## HgxCd1−xTe (x = 0.5625)/MgSe1−xTex (x = 0.75) heterostructure, (001) orientation, at the in-plane lattice constant of MgTe
ML-HSE06+SOC results
remark: this method failed a lab check
VBO (Hg0.5625Cd0.4375Te − MgSe0.25Te0.75): 1.00 eV

## InP/GaAs1−xSbx (x = 0.4375) heterostructure, (110) orientation, at the in-plane lattice constant of GaAs
ML-HSE06+SOC results
remark: this method failed a lab check
VBO (InP − GaAs0.5625Sb0.4375): -0.82 eV

## InAs0.8125Sb0.1875/In0.6875Ga0.3125As0.75Sb0.25 on In0.875Al0.125As(001)
ML-HSE06+SOC results
remark: this method failed a lab check
VBO (InAs0.8125Sb0.1875 − In0.6875Ga0.3125As0.75Sb0.25): 0.02 eV

## AlP1−xSbx (x = 0.5625)/AlSb heterostructure, (001) orientation, at the in-plane lattice constant of AlP0.4375Sb0.5625
ML-HSE06+SOC results
remark: this method failed a lab check
VBO (AlP0.4375Sb0.5625 − AlSb): -0.55 eV

## GaAs/Al0.6875Ga0.3125As0.9375P0.0625 heterostructure, (001) orientation, at the in-plane lattice constant of In0.6875Ga0.3125P
ML-HSE06+SOC results
remark: this method failed a lab check
VBO (GaAs − Al0.6875Ga0.3125As0.9375P0.0625): 0.41 eV

## CdS1−xSex (x = 0.5625)/AlP1−xSbx (x = 0.0625) heterostructure, (001) orientation, at the in-plane lattice constant of GaAs
ML-HSE06+SOC results
remark: this method failed a lab check
VBO (CdS0.4375Se0.5625 − AlP0.9375Sb0.0625): -0.39 eV

## InxGa1−xP (x = 0.6875)/AlxGa1−xAs (x = 0.75) heterostructure, (001) orientation, at the in-plane lattice constant of Al0.25Ga0.75As
ML-HSE06+SOC results
remark: this method failed a lab check
VBO (In0.6875Ga0.3125P − Al0.75Ga0.25As): 0.01 eV

## GaSb/GaP0.375Sb0.625 on InP(001)
ML-HSE06+SOC results
remark: this method failed a lab check
VBO (GaSb − GaP0.375Sb0.625): 0.44 eV

## ZnxCd1−xSe (x = 0.3125)/In0.625Al0.375As0.5625P0.4375 heterostructure, (001) orientation, at the in-plane lattice constant of InP
ML-HSE06+SOC results
remark: this method failed a lab check
VBO (Zn0.3125Cd0.6875Se − In0.625Al0.375As0.5625P0.4375): -0.46 eV

## InP/Si0.53125Ge0.46875 on Si0.34375Ge0.625Sn0.03125(001)
ML-HSE06+SOC results
remark: this method failed a lab check
VBO (InP − Si0.53125Ge0.46875): -0.37 eV

## ZnSe/MgS1−xSex (x = 0.1875) heterostructure, (001) orientation, at the in-plane lattice constant of HgSe
ML-HSE06+SOC results
remark: this method failed a lab check
VBO (ZnSe − MgS0.8125Se0.1875): 1.21 eV

## Al0.1875Ga0.8125As0.25Sb0.75/GaP1−xSbx (x = 0.375) heterostructure, (001) orientation, at the in-plane lattice constant of Al0.375Ga0.625Sb
ML-HSE06+SOC results
remark: this method failed a lab check
VBO (Al0.1875Ga0.8125As0.25Sb0.75 − GaP0.625Sb0.375): -0.02 eV